Estimates, from a fitted model

For each compound: ML-estimated band gap [eV]; ML-estimated atomic volume [Å^3]; ML-estimated formation enthalpy [eV/atom]; ML-estimated fusion temperature [kelvin]; ML-estimated Debye temperature [K]
Pd0.05Br0.95 = 1.51 33 -0.13 317 115
C2/c Ca₂V₀.₂Ta₀.₈N₃ = 2.52 15.0 -1.38 1890 415
LaNaO₂ = 5.24 16.0 -2.96 2023 380
ZnS₀.₆₉O₀.₃₁ = 3.03 17.2 -1.24 1723 354
Ge0.1Pb0.9Se0.96S0.04 = 0.26 28 -0.47 1198 170
Zn₀.₀₈Ba₁.₉₂InSbSe₅ = 1.93 30 -1.28 1162 193
Ba2CoOsO6 = 0.58 13.3 -2.14 1643 320
PtSiS4 = 1.62 20 -0.58 1152 264
SrGa₂Se₄ = 2.93 27 -1.23 1290 223
Cmcm Pb2SbS2F3 = 2.40 20 -1.50 887 192
Ba₃Er₃FeI₂O₈ = 2.47 19.3 -3.11 1915 261
Ag₄Ge₂Hg₂Rb₂Se₉ = 1.72 27 -0.44 914 153
GeCl₂ = 4.09 26 -0.91 415 184
I-42m BaLi₂TiS₄ = 2.71 22 -1.75 1394 290
Zn₄.₈₅GaSn₀.₁₅O₇ = 3.09 11.7 -1.90 1916 438
LuGaO₃ = 4.55 12.0 -3.11 2217 462
K₃PrBr₆ = 4.92 36 -2.13 914 145
Bi₂Te₂I₃ = 0.64 39 -0.30 740 122
P6₃mc Cd₀.₆Zn₀.₅S₀.₅Se₀.₄ = 2.18 24 -0.78 1422 233
Ag2CdSnS4 = 1.82 24 -0.43 1163 204
Nd3Sn2Cl3O7 = 3.63 16.5 -2.87 1738 343
Ba₃.₆Sr₀.₄Hf₃O₁₀ = 5.12 15.3 -3.64 2566 442
Fe₂S₂O₇ = 3.54 11.9 -1.55 1039 466
AuP₃N₃Cl₉ = 2.46 26 -0.56 346 144